# Neural-network predictions for known or invented materials

NiIrIn [R-3, rhombohedral] | ML-r²SCAN | shear modulus 57 GPa
TlGaSiS4 [I-4, tetragonal], gallium on the silicon site (Ga_Si) | ML-HSE06 (remark: further charges may be stable) | transition level above valence band (+1/0) 0.4 eV
amorphous Fe52B11Ta37 | ML-r²SCAN (remark: a learned potential made the glass) | formation energy 0.1 eV/atom
As2S2Se [R-3m, rhombohedral] | ML-r²SCAN | electronic permittivity by r2SCAN 22